Values estimated by a neural network (not first-principles results):

With ML-DFT-r2SCAN, we obtain for a film of ScCo on ZnS (001) an interface energy per unit area of -0.45 J m⁻².

Calculations on a film of Mo₂S₃ on CdS (000-1) with ML-DFT-r2SCAN yield an interface energy per unit area of 0.53 J m⁻².

Calculations on a film of PdSb₂ on GaAs (100) with ML-DFT-r2SCAN yield an interface energy per unit area of 0.92 J m⁻².

With ML-DFT-r2SCAN, we obtain for RuGa on 3C-SiC(110) an interface energy per unit area of 1.79 J m⁻².

With ML-DFT-r2SCAN, we obtain for a film of La₅Si₃ on AlGaSb₂ (001) an interface energy per unit area of -1.02 J m⁻².

With ML-DFT-r2SCAN, we obtain for a film of Ni₂Si on In₂AsP (110) an interface energy per unit area of 1.30 J m⁻².

Calculations on a film of Zr₂Ga on Ge (111) with ML-DFT-r2SCAN yield an interface energy per unit area of -0.25 J m⁻².

Calculations on a film of Hf on 6H-SiC (000-1) with ML-DFT-r2SCAN yield an interface energy per unit area of -0.61 J m⁻².

With ML-DFT-r2SCAN, we obtain for TaPd3 on InGaP2(001) an interface energy per unit area of 0.43 J m⁻².

With ML-DFT-r2SCAN, we obtain for a film of Sc on β-Ga₂O₃ (100) an interface energy per unit area of -6.83 J m⁻².

Calculations on a film of Ti₃Rh₅ on InAlAs₂ (110) with ML-DFT-r2SCAN yield an interface energy per unit area of 0.75 J m⁻².

With ML-DFT-r2SCAN, we obtain for CoGa3 on AlGaSb2(001) an interface energy per unit area of 0.79 J m⁻².